{"formula": "FeSbSe", "sg": "P21/c", "case": "selenium-site fluorine", "xc": "ML-r²SCAN with HSE06 band edges", "remark": "further charges may be stable", "(+/0) level relative to the valence band maximum [eV]": 0.4}
{"formula": "Sr2Lu2Al3Ga5O17", "sg": "C2/c", "xc": "ML-r²SCAN, quasi-harmonic to first order", "average linear CTE at 300 K (r2SCAN) [10⁻⁶/K]": 5}
{"formula": "amorphous Al0.9P0.1O1.6/4H-SiC", "xc": "ML-r²SCAN with hybrid band edges", "remark": "a learned potential made the glass; this method failed a lab check", "conduction band offset (Al0.9P0.1O1.6 relative to 4H-SiC) [eV]": 1.3}
{"formula": "amorphous 81.4SiO2·15.5PbO·3.1Al2O3", "xc": "ML-r2SCAN", "remark": "a learned potential made the glass", "dielectric constant κ (static)": 5.6}
{"formula": "Ni (111)/Al-ended Ta2AlC (0001) interface", "xc": "ML-r²SCAN+rVV10", "remark": "this method failed a lab check", "work of separation [J m⁻²]": 4.5}
{"formula": "Sr3GaAlSi2", "sg": "Imm2", "xc": "ML-PBEsol", "bulk modulus K [GPa]": 46}
{"formula": "BaSi6/Si (110), with Y segregation", "xc": "ML-r²SCAN with HSE06 band edges", "remark": "this method failed a lab check", "ΦBn [eV]": 0.4}
{"formula": "Bi(0001) on Ta2O5(110) (B-type pentoxide structure)", "xc": "ML-r²SCAN+rVV10 with HSE06 band edges", "ΦBn [eV]": 2.1}